Machine-learning estimates for possibly hypothetical materials

ML-r2SCAN+U run on TaK₃O₄ in Fmm2 finished: phonon band centre = 270 cm⁻¹
ML-r²SCAN run on CoGe₄ in Pnnm finished: phonon band centre = 168 cm⁻¹
ML-r²SCAN run on ScNdO₃ in Pnma finished: phonon band centre = 326 cm⁻¹
ML-r²SCAN run on ScLaOS₂ in Pca2₁ finished: phonon band centre = 234 cm⁻¹
ML-r²SCAN run on Cs6K3La4Nb9B2O36 in P-1 finished: phonon band centre = 347 cm⁻¹
ML-r²SCAN run on K₂TiI₆O₁₈ in R3̄ finished: phonon band centre = 331 cm⁻¹
ML-r2SCAN+rVV10 run on C18H16TeN5O4 in P-1 finished: phonon band centre = 1074 cm⁻¹
ML-r²SCAN run on K₂GeI₆O₁₈ in R3̄ finished: phonon band centre = 340 cm⁻¹
ML-r2SCAN+rVV10 run on HoCs₂SbTe₄ in Aea2 finished: phonon band centre = 81 cm⁻¹
ML-r²SCAN run on Gd₅Y₃O₁₂ in I2₁2₁2₁ finished: phonon band centre = 298 cm⁻¹
ML-r²SCAN run on Mg₄CaSrAs₂N₂ in P4/mmm finished: phonon band centre = 249 cm⁻¹
ML-r²SCAN run on BaZnB2O5 in C2 finished: phonon band centre = 506 cm⁻¹
ML-r²SCAN run on Ac₂YK₃O₆ in C2/m finished: phonon band centre = 220 cm⁻¹
ML-r²SCAN run on VInLa₃S₇ in P1 finished: phonon band centre = 184 cm⁻¹
ML-r²SCAN run on ZnMg₂Ca₈ in C2/m finished: phonon band centre = 125 cm⁻¹
ML-r2SCAN+rVV10 run on Mg2HgZnS4 in I-42m finished: phonon band centre = 216 cm⁻¹